Machine-learning estimates, not calculations

ML-estimated HSE run on monoclinic ZrO2 (space group P21/c), Si on Zr's site next to interstitial C finished: binding energy of the complex for Si(Zr)⁰ + Cᵢ⁺¹ -> (Si(Zr)–Cᵢ)⁺¹ (positive means attraction) = 2.03 eV
estimated HSE run on alpha-Al₂O₃, H at an interstitial site neighboring substitutional P on the O site finished: binding energy of the complex for P(O)⁻¹ + Hᵢ⁻¹ -> (P(O)–Hᵢ)⁻² (positive means attraction) = -0.1 eV